Estimates from a network trained on simulations for real and hypothetical materials (not first-principles results):

| Crystal | Symmetry | Functional | Im ε_inter at ħω = 0.75 eV |
|---|---|---|---|
| YbRu₆Ge₆ | P6/mmm | ML-r²SCAN | 42 |